Estimates, from a fitted model

Columns: ML-estimated static permittivity; ML-estimated band gap [eV]; ML-estimated highest phonon frequency [cm^-1]; ML-estimated atomic volume [Å³]
strontium pyroarsenate: 8.9 4.81 930 14.9
Ba0.39Sr0.61MnO3: 38.7 2.24 652 12.3
Ba6Ca2Si3O14: 15.2 5.58 955 15.6
Mg0.97Fe0.03O: 10.4 5.21 456 9.4
erbium niobate: 18.2 4.95 816 12.2
SrCo3Pd3F20: 6.2 1.80 591 13.1
gadolinium titanium niobate: 31.4 3.77 855 12.2
Na9GaN4: 9.3 1.28 550 17.7
LiCuNO4 (P4322): 7.2 2.81 1379 10.4
F: 2.82 6.13 1108 15.2
Sr4NdBi3O10: 22.8 3.12 645 17.4
Cs2BeB2O5: 6.1 6.24 1422 16.0
potassium tetratitanate: 22.3 3.30 904 13.2
CaHoGaO4: 12.8 5.14 716 13.8
Bi6WO12: 58 2.82 793 15.4
Sr0.2Ca0.8Ti4Cu3S12 (Im-3): 46.9 0.36 397 18.0
PbGeZrO6: 21.5 3.04 741 11.6
Ba4GePb2O9: 18.5 2.44 708 17.7
Gd4Ti(SO)4: 28.1 1.11 584 17.8
Hg2O3: 11.2 2.02 731 15.2
Ba2DyNbSm0.0018Ce0.0162O6.04: 41.1 3.77 806 15.1
Bi0.52Y0.48VO4: 24.8 2.60 891 13.6
LaZn2SbO6: 17.9 3.63 730 12.5
Cs3La2GeI5: 9.7 1.11 168 47